Estimated by a model fitted to DFT

Calculations on Cmce CoGe₂(201) on a Pm3̄m PaIr₃(110) substrate with estimated r2SCAN+rVV10 yield a W_sep of 4.15 J m⁻².
Calculations on Fm3̄m PrH₂(110) on a Pnma ZrPtGe(100) substrate with estimated r2SCAN+rVV10 yield a W_sep of 2.22 J m⁻².